Estimated by a model fitted to DFT

Interstitial Ge atoms [+2] in tetragonal ZrO2 was studied in ML-r2SCAN, where its rate-limiting migration barrier equals 1.73 eV.